Values estimated by a neural network for possibly hypothetical materials (not calculations):

With ML-HSE06, we obtain for Ge on Te's site in HfSi2Te6 (C2/c) (remark: further charges may be stable) a transition level above valence band (0/-1) of 0.6 eV.

With ML-r2SCAN with hybrid band edges, we obtain for a-Ta0.8Si0.2O2.06N0.23 deposited on 4H-SiC (remark: a learned potential made the glass; this method failed a lab check) an electron barrier of 0.3 eV.

Calculations on a single Na ↔ Ba site swap in Na2BaW2O8 (R-3) (charge: 0) with ML-r2SCAN yield an energy to exchange two nearby atoms of 1.3 eV.

Calculations on amorphous C0.36Ba0.32N0.18Fe0.14 (ρ = 2.803 g/cm³) with ML-r2SCAN+rVV10 (remark: a learned potential made the glass) yield a Young's modulus of 85 GPa.